## CdBa2Sb2 [Ibam, orthorhombic], antisite Cd on the Sb sublattice (Cd_Sb)
ML-DFT-HSE06 results
remark: further charges may be stable
transition level above valence band (0/-1): 0.8 eV

## BS2 [P21/c], N on S's site
ML-r2SCAN+rVV10 with HSE06 band edges results
remark: further charges may be stable
transition level above valence band (0/-1): 1.2 eV

## RbAsSe2 [Pbca], As on Se's site
ML-r2SCAN+rVV10 with HSE06 band edges results
remark: further charges may be stable
transition level above valence band (0/-1): 1.0 eV

## Al2Ca2S5 [Ima2, orthorhombic], antisite Ca on the Al sublattice (Ca_Al)
ML-r2SCAN with HSE06 band edges results
remark: further charges may be stable
transition level above valence band (0/-1): 0.6 eV

## Cu3B3Te4Se2 [C2, monoclinic], B-site vacancy (V_B)
ML-r2SCAN+rVV10 with HSE06 band edges results
remark: further charges may be stable
transition level above valence band (0/-1): 0.1 eV

## Ag2GeO3 [P2_12_12_1, orthorhombic], N incorporated on the O sublattice (N_O)
ML-DD-RSH-CAM results
remark: further charges may be stable
transition level above valence band (0/-1): 1.7 eV

## grossite Al4CaO7, N incorporated on the O sublattice (N_O)
ML-r2SCAN with HSE06 band edges results
remark: further charges may be stable
transition level above valence band (0/-1): 2.4 eV

## Mg3Mo2O9 [P21/m], interstitial H
ML-DFT-HSE06 results
remark: further charges may be stable
transition level above valence band (0/-1): 4.7 eV

## Ga11Rb2B3C11 [Fddd, orthorhombic], C-site vacancy (V_C)
ML-DFT-r2SCAN results
remark: further charges may be stable
transition level above valence band (0/-1): 1.2 eV

## ZrSiO4 [I41/amd], Nb on Zr's site
ML-r2SCAN with HSE06 band edges results
remark: further charges may be stable
transition level above valence band (0/-1): 6.0 eV

## C24H18Cu2I2As4O3 [C2, monoclinic], H-site vacancy (V_H)
ML-r2SCAN+rVV10 with HSE06 band edges results
remark: further charges may be stable
transition level above valence band (0/-1): 1.6 eV

## Ga7BN8 [Cm, monoclinic], Si incorporated on the B sublattice (Si_B)
ML-DFT-HSE06 results
remark: further charges may be stable
transition level above valence band (0/-1): 3.5 eV